Estimates for ideal, clean interfaces

When LaTe(100)/Nb₃B₂(110) is calculated with surrogate r²SCAN+rVV10, the work of separation is 2.55 J/m².